# Values estimated by a neural network (not first-principles results)

| Compound | Symmetry | Functional | Abbe number V_d |
|---|---|---|---|
| cotunnite-type barium hydride | - | ML-r²SCAN shifted to the HSE06 gap | 17 |
| Fr2Li3GaH8 | Pc, #7 | ML-r²SCAN shifted to the HSE06 gap | 25 |
| Ho3AgSiS7 | P63, #173 | ML-r²SCAN shifted to the HSE06 gap | 14 |
| C2O2F2 | Pbca, #61 | ML-r²SCAN+rVV10 shifted to the HSE06 gap | 45 |